Estimated by a model fitted to DFT

rhombohedral NaTlO$_{2}$ (10$\bar{1}$4)/cubic ZnSe (110) by ML-predicted r2SCAN+rVV10 -> ideal work of separation 0.47 J m-2